compound, space group, functional, result
Sn3Pd20Si6 (111) surface, Fm-3m, ML-RPBE, RPBE adsorption energy of N 1.3 eV
Gd2HfTl4Se7, C2/c, ML-r2SCAN+rVV10, ΔEf -1.3 eV per atom
ZnNbF6, P4_2/m, ML-DFT-HSE06, estimated Eg 2.7 eV
Sr2Ca2Sb2O, C2/c, ML-r2SCAN+U, bulk modulus B 46 GPa